Machine-learning estimates for possibly hypothetical materials (not calculations):

Within ML-r2SCANh, vanadium bismuth oxide (VBiO3) [Pccn] is found to have an εs of 46.2.
Within ML-r2SCANh, RbLiS2O7 [P-1] is found to have an εs of 5.24.
Within ML-r2SCAN and r2SCAN+rVV10, Bi2In4S9 [P21/m] is found to have an εs of 31.1.
magnesium copper oxide (MgCu2O3) [Cmmm] was studied in ML-r2SCAN and HSE06, where its εs equals 11.2.
Within ML-r2SCAN+U, SrZnOTe [P2_12_12_1] is found to have an εs of 11.7.
Within ML-r2SCANh, Tb2GeO5 [Pnma] is found to have an εs of 12.3.
Within ML-DFT (r2SCAN), Li2Cd(SO4)2 [C2/c] is found to have an εs of 7.5.
Within ML-r2SCAN0, indium rhenium oxide (In6ReO12) [R-3] is found to have an εs of 26.6.
manganese gallium tantalum oxide (Mn2GaTaO6) [R3] was studied in ML-r2SCAN+U and HSE06, where its εs equals 24.6.
K5Yb2IrSeO8 [Pmm2] was studied in ML-PBEsol+U, where its εs equals 12.9.
Within ML-r2SCAN and HSE06, LaCuOS [P4/nmm] is found to have an εs of 19.2.
Within ML-r2SCAN+U+rVV10, SiAs2O7 [Pa-3] is found to have an εs of 7.0.